Crystal  Symmetry  System  Theory  Remark  Result
Cs4CdF6  R-3c  -  ML-r2SCAN  -  predicted band gap 5.46 eV
Ag(111)/MgSiN2(100) interface  -  -  ML-r2SCAN+rVV10 with HSE06 band edges  -  electron barrier height 3.44 eV
ZnCdSe2  Pmn21  indium-for-cadmium substitution (In_Cd)  ML-r2SCAN+rVV10 with HSE06 band edges  further charges may be stable  trap level E_t − E_v (+/0) 1.83 eV
Ti7Nb9SeS28  R-3m  -  ML-r2SCAN+D4  -  bulk modulus 42.6 GPa
TiPbO3  Amm2  vacancy-mediated oxygen self-diffusion, ion charge: -2, path: the easiest  ML-HSE06 on a learned potential's paths  -  E_m 0.51 eV
AlLa3O6  P-1  -  ML-r2SCAN  -  heat of formation -3.59 eV atom⁻¹
(11-20) Co4MnTa surface  P3m1  -  ML-r2SCAN  -  electron work function 4.44 eV
a-(Sn0.84Si0.16)O2  -  -  ML-r2SCAN+rVV10  a learned potential made the glass  material density 5.87 g cm⁻³
InP(110)/RhTe interface  -  -  ML-r2SCAN with HSE06 band edges  this method failed a lab check  electron barrier height 0.42 eV
a-Zr-Pb-Bi-Ti-O (cation ratio Zr:Pb:Bi:Ti = 46:23:21:10)  -  -  ML-r2SCAN+rVV10  a learned potential made the glass  ΔE_f -2.73 eV atom⁻¹
CuAlTeSe  Cc  -  ML-r2SCANh  -  heat of formation -0.65 eV atom⁻¹
Nb8Rh23Sb  P4/mmm  -  ML-r2SCAN  -  predicted band gap 0.00 eV
InAs/Al0.25Ga0.75As0.25P0.75 heterostructure grown on GaSb(001)  -  -  ML-HSE06 + spin-orbit coupling  this method failed a lab check  valence band offset ΔE_v (positive if lower in Al0.25Ga0.75As0.25P0.75) -0.08 eV
amorphous Ge53Sb13Te34  -  -  ML-r2SCAN  a learned potential made the glass  ε_s 30.8
(10-10) Ga3Nb5C surface  P63/mcm  -  ML-r2SCAN  -  electron work function 4.66 eV
Bi(0001)/Al-ended Nb2AlC(0001) interface  -  -  ML-r2SCAN+rVV10  this method failed a lab check  interface separation energy 1.03 J/m^2
Ga2MnO4  I4/mmm  -  ML-PBEsol  -  electrical resistivity at 300 K 34.4 uOhm cm
Mg(10-10) contact to monolayer BiOI  -  -  ML-r2SCAN+rVV10 with HSE06 band edges  this method failed a lab check  electron barrier height -0.68 eV
Sr0.5Pb0.5Zr0.5Hf0.5O3/CaSn0.25Zr0.75O3 heterostructure grown on BaHf0.75Ge0.25O3(001)  -  -  an ML model of a dielectric-dependent hybrid + spin-orbit coupling  this method failed a lab check  valence band offset ΔE_v (positive if lower in CaZr0.75Sn0.25O3) 1.20 eV
ZnMgSeS  P3m1  gold-for-zinc substitution (Au_Zn), in the growth regime where the defect forms most readily  ML-r2SCAN with HSE06 band edges  further charges may be stable  formation energy for E_F in the middle of the band gap 0.93 eV
(100) Bi2Ca2O7 surface  Pnma  -  ML-r2SCAN  -  specific surface energy 1.14 J/m^2
(-121) V3Mg8B8PN20 surface  P-1  -  ML-r2SCAN  -  VBM depth below vacuum 4.43 eV
Mn4CaO8  P21/c  -  ML-HSE06  -  optical dielectric constant 4.83
CuNiFe2N  P4/mmm  -  ML-r2SCAN, quasi-harmonic to first order  -  α_V/3 at 300 K (r2SCAN) 10.8 ×10⁻⁶ K⁻¹
amorphous gallium-germanium-arsenic-antimony (4 at.% Ga, 14 at.% Ge, 77 at.% As and 5 at.% Sb)  -  -  ML-r2SCAN with HSE06's shift  a learned potential made the glass; this method failed a lab check  predicted Tauc gap 0.80 eV
ScRa5  P4/mmm  -  ML-r2SCAN  -  bulk modulus 10.1 GPa
C8H12N2S2Al2  R-3  -  ML-r2SCAN+rVV10  -  electron effective mass 4.0 m₀
amorphous Ge34Sb13Se53  -  -  an ML model of a learned potential  -  mass density ρ_m 4.77 g cm⁻³
Ga2AsP(001)/CaAg interface  -  -  ML-r2SCAN with HSE06 band edges  this method failed a lab check  electron barrier height 0.72 eV
BaZn4GeAs2  P4/mmm  -  ML-r2SCAN+rVV10  -  ħω_p 1.76 eV
Ag(111)/BaO-ended BaZrO3(001) interface  -  -  ML-r2SCAN+rVV10 with HSE06 band edges  -  electron barrier height 2.46 eV
Rb2K3SbAs2S8  I-42m  -  ML-r2SCAN+rVV10  -  electron effective mass 1.40 m₀